Learned estimates of DFT results

cubic AuZn(201) slab (P2₁3, cubic) by ML-DFT-r2SCAN => work function 4.67 eV
hexagonal Hf₄AlC₂N(0001) slab (P6₃mc, hexagonal) by ML-r2SCAN+rVV10 => work function 4.68 eV
Hf9TaGe2NO5 (P3121), (10-10) surface by ML-DFT-r2SCAN => work function 3.50 eV
orthorhombic Ti₂BiSb(120) slab (Pbcm, orthorhombic) by ML-DFT-r2SCAN => work function 4.25 eV
Ta2Se (P-3m1), (0001) surface by ML-r2SCAN+rVV10 => work function 4.72 eV
TiCoPt (P4/nmm), (102) surface by ML-DFT-r2SCAN => work function 4.36 eV
monoclinic ordered La₃IrTe₁.₅Se₀.₅(001) slab (C2/m, monoclinic) by ML-r2SCAN+rVV10 => work function 4.11 eV
orthorhombic Pd₅Pt₆Au(013) slab (Immm, orthorhombic) by ML-DFT-r2SCAN => work function 5.34 eV
tetragonal Zr₂MnRu(211) slab (P4/mmm, tetragonal) by ML-DFT-r2SCAN => work function 3.53 eV
trigonal Zr₃Sc₂Cr₈BiPd(101̄0) slab (P3̄, trigonal) by ML-DFT-r2SCAN => work function 3.64 eV
hexagonal Zr₅NiMg₃(0001) slab (P6₃/mcm, hexagonal) by ML-r2SCAN+rVV10 => work function 3.58 eV
orthorhombic CrIrO₄(130) slab (Cmmm, orthorhombic) by ML-DFT-r2SCAN => work function 5.91 eV
hexagonal Hf₄Ti₂N₃(101̄3) slab (P6₃/mmc, hexagonal) by ML-DFT-r2SCAN => work function 3.70 eV
tetragonal Pd₈In₂Te(101) slab (P4/mmm, tetragonal) by ML-DFT-r2SCAN => work function 4.46 eV
hexagonal Zr₂GeN(101̄0) slab (P6₃/mmc, hexagonal) by ML-DFT-r2SCAN => work function 3.27 eV
tetragonal Ga₈Co₁₅Cu₅Pt₄(110) slab (I4/mmm, tetragonal) by ML-DFT-r2SCAN => work function 4.84 eV